Q: What does ML-r²SCAN give for Sr$_4$Ca$_9$In$_6$Pd$_3$ intermetallic [C2/m, No. 12]?
A: The resistivity–mean free path product (ρλ) is 35.6 ×10⁻¹⁶ Ω m².

Task: estimate the ML-r²SCAN result for La$_3$Cu$_2$Ga$_4$ intermetallic [C2/m, No. 12].
Answer: resistivity–mean free path product (ρλ) 25.1 ×10⁻¹⁶ Ω m²

Q: What does ML-r²SCAN give for LaMg2Ru [Cmcm]?
A: The resistivity–mean free path product (ρλ) is 19.2 ×10⁻¹⁶ Ω m².

Q: What does ML-r²SCAN give for Ti$_2$MoGe (titanium molybdenum germanide) [P4/mmm, No. 123]?
A: The resistivity–mean free path product (ρλ) is 15.0 ×10⁻¹⁶ Ω m².

Q: What does ML-r²SCAN give for Rh$_5$Ir$_2$Zn intermetallic [P$\bar{1}$, No. 2]?
A: The resistivity–mean free path product (ρλ) is 9.6 ×10⁻¹⁶ Ω m².

Task: estimate the ML-r²SCAN result for Y3ScGa6Sn2Au8 [P-4m2].
Answer: resistivity–mean free path product (ρλ) 18.2 ×10⁻¹⁶ Ω m²

Q: What does ML-r²SCAN give for Sr$_6$Pd$_5$Ag intermetallic [Immm, No. 71]?
A: The resistivity–mean free path product (ρλ) is 26.4 ×10⁻¹⁶ Ω m².

Q: What does ML-r²SCAN give for Sc$_3$HfGa$_8$ intermetallic [Pmm2, No. 25]?
A: The resistivity–mean free path product (ρλ) is 18.6 ×10⁻¹⁶ Ω m².

Q: What does ML-r²SCAN give for Al$_8$CuIrPt intermetallic [Immm, No. 71]?
A: The resistivity–mean free path product (ρλ) is 14.6 ×10⁻¹⁶ Ω m².

Task: estimate the ML-r²SCAN result for Mg3Ni3Sn12Au4 [Amm2].
Answer: resistivity–mean free path product (ρλ) 18.9 ×10⁻¹⁶ Ω m²

Q: What does ML-r²SCAN give for CaCoTa$_2$B$_4$ (calcium cobalt tantalum boride) [Cmcm, No. 63]?
A: The resistivity–mean free path product (ρλ) is 25.3 ×10⁻¹⁶ Ω m².

Q: What does ML-r²SCAN give for Fe$_2$Cu$_3$Au$_3$ intermetallic [P$\bar{4}$n2, No. 118]?
A: The resistivity–mean free path product (ρλ) is 12.4 ×10⁻¹⁶ Ω m².